Predictions of a model fitted to DFT for known or invented materials

We ran ML-r2SCAN+rVV10 on GdAsSe3 [Pnma] and found that its volume magnetization μ0M is 0.001 T.
We ran ML-r2SCAN meta-GGA on trigonal I2LaO6 [P-31m] and found that its rms electron group velocity at EF is 2.15 ×10⁵ m/s.
When Zr7N8 [Cm] is calculated with ML-r2SCAN+rVV10, the density ρ is 6.67 g/cm3.
We ran ML-r2SCAN+rVV10 on CoAl(110) on ZrO2(111) (baddeleyite structure) (remark: this method failed a lab check) and found that its work of adhesion Wad (at most 2γ_metal) is 1.32 J m-2.
When a tetragonal YSi2 (001)/Lu2O3 (110) stack is calculated with ML-r2SCAN+rVV10, the minimum interfacial distance is 1.70 Å.
We ran ML-r2SCAN+rVV10 on monoclinic AgCd2InSe4 [Cm] and found that its mean sound speed is 1.67 km s⁻¹.
When a C-on-O substitution in cubic Bi5GaO14V2 [Ia-3] (defect formation energy minimized over growth conditions) is calculated with ML-r2SCAN with HSE06 band edges (remark: further charges may be stable), the formation energy (charge +2, Fermi level at VBM) is 0.46 eV.
When tetragonal CoCuTa2 [P4/mmm] is calculated with ML-r2SCAN meta-GGA, the imaginary part of the interband dielectric function at 0.75 eV is 54.
When Nb2Ni5Ru5W3 [P4/m] is calculated with ML-r2SCAN meta-GGA, the estimated band gap with SOC is 0.00 eV.
When tetragonal AgO2Rb5Se [P4/mmm] is calculated with ML-r2SCAN+rVV10, the density of states effective mass of holes is 7.1 m_e.
We ran ML-r2SCAN meta-GGA on cubic BGe2Ru4V4 [Fm-3m] and found that its total magnetic moment per atom is 0.030 μB/atom.
When a-GeYON (25.5 at.% Ge, 13.2 at.% Y, 42.3 at.% O and 19 at.% N) is calculated with ML-r2SCAN+rVV10 (remark: a learned potential made the glass), the average cation coordination number is 5.03.
When tetragonal BaGeTi [P4/nmm] is calculated with ML-r2SCAN meta-GGA, the elastic stiffness C33 is 35 GPa.
When KC3 [I4/mcm] is calculated with ML-r2SCAN meta-GGA, the bulk modulus of elasticity is 44 GPa.
When a vanadium-on-Au substitution in monoclinic AuCuNa4P2 [C2/m] (defect formation energy minimized over growth conditions) is calculated with ML-r2SCAN+rVV10 with HSE06 band edges (remark: further charges may be stable), the formation energy (charge +1, Fermi level at VBM) is 1.36 eV.
We ran ML-r2SCAN+rVV10 on trigonal Cd4Fe2Se9VZn2 [P3] and found that its slope of Eg versus pressure is -8 meV/GPa.
We ran ML-r2SCAN meta-GGA on tetragonal Ca16Ge2Sb5Sc4 [P4mm] and found that its reflectivity (450 nm) is 37.3 %.
When Sm3CuGeS7 [P63] is calculated with ML-r2SCAN meta-GGA, the elastic stiffness C12 is 42 GPa.
When LiKSbCl6 [P-31c] is calculated with ML-r2SCAN+U, the density of states effective mass of holes is 15.6 m_e.
We ran ML-r2SCAN meta-GGA on MnFeSi8Mo3Ir3 [P1] and found that its volume magnetization μ0M is 0.001 T.
We ran ML-r2SCAN+SOC on rhombohedral Al3Cs2F12Li [R-3m] and found that its linear-in-k valence-band spin-splitting parameter is 0.0000 eV Å.
When cubic LiReRhZn [F-43m] is calculated with ML-r2SCAN meta-GGA, the optical dielectric constant (imaginary part, 633 nm) is 30.7.
We ran ML-r2SCAN+rVV10 on tetragonal AlBi2Nd [I4/mcm] and found that its λ_dip (reflectance) is 552 nm.
We ran ML-r2SCAN meta-GGA on hexagonal Gd2P2Pd [P6_3/mmc] and found that its lowest bulk plasmon energy is 15.8 eV.
When Cl at an interstitial site in orthorhombic O5TiY2 [Pnma] is calculated with ML-r2SCAN, against HSE06's band edges, the depth of the deepest CTL from the closest band edge is 1.77 eV.
We ran ML-r2SCAN meta-GGA on tetragonal AsCuOSr [P4/nmm] and found that its elastic stiffness C13 is 47 GPa.
We ran ML-r2SCAN+rVV10 shifted to the HSE06 gap on orthorhombic AgCsSe2Zn [Cmme] and found that its energy at which direct absorption first reaches 1 per micrometre is 3.18 eV.
When tetragonal In2N4SiZn [I-42m] is calculated with ML-r2SCAN meta-GGA, the phonon free energy at 1000 K is -192 meV per atom.
We ran ML-r2SCAN meta-GGA on hexagonal Ag3Fe5Pt9 [P-62m] and found that its imaginary part of the interband dielectric function at 3 eV is 14.4.
When Zn2GeSiAs4 [I-4] is calculated with ML-r2SCAN meta-GGA, the stabilisation energy of the hole polaron is 3.5 meV.
We ran ML-r2SCAN meta-GGA on Ca2PdCuBe [Imm2] and found that its lowest bulk plasmon energy is 8.6 eV.
We ran ML-r2SCAN meta-GGA on Sc7Si3 [Fmmm] and found that its density of states at the Fermi level is 0.62 per eV per atom.